{"formula": "NbRh on InGaP2(110)", "xc": "ML-r²SCAN", "interface energy per unit area [J/m²]": 0.15}
{"formula": "tetragonal TiNdGe", "sg": "P4/nmm, No. 129", "case": "(001)-oriented surface", "xc": "ML-r²SCAN", "γ_surf [J/m²]": 0.60}
{"formula": "Ge–Hg0.375Mg0.625S heterointerface on AlAs(001)", "xc": "ML-HSE06+SOC", "remark": "this method failed a lab check", "valence-band edge of Ge above that of Hg0.375Mg0.625S [eV]": 1.95}
{"formula": "rhombohedral NbTaAg2O6", "sg": "R3, No. 146", "xc": "ML-HSE", "E_f [eV per atom]": -2.01}